compound  symmetry  case  method  remark  result
AlCuMg  Cmcm  -  ML-DFT (r2SCAN)  -  largest intraband plasma frequency 6.83 eV
LaPdRh2Ru3Sc  Amm2  -  ML-DFT (r2SCAN)  -  λ × ρ0 13.2 ×10⁻¹⁶ Ω m²
Ta12Al3ZnNi8  Cmmm  -  ML-DFT (r2SCAN)  -  DOS at EF 0.70 per eV per atom
molybdenum diselenide  R3m  tantalum-on-molybdenum substitution, in the growth that favours it most  ML-r²SCAN+rVV10 with HSE06 band edges  further charges may be stable  charge-state -1 formation energy (EF at the VB maximum) 0.26 eV